Formula; Symmetry; Case; Method; Remark; (0/-) thermodynamic transition level above the valence band edge [eV]
MoTe2; #194; N_{Te}; ML-r2SCAN+rVV10 with HSE06 band edges; further charges may be stable; 0.47
MoS2; #160; Ti_{Mo}; ML-DD-RSH-CAM; further charges may be stable; 0.13
CaS3; #113; V_{Ca}; ML-DFT-HSE06; further charges may be stable; 0.44
Bi2TeO6; #150; Bi_{Te}; ML-DFT-HSE06; further charges may be stable; 0.54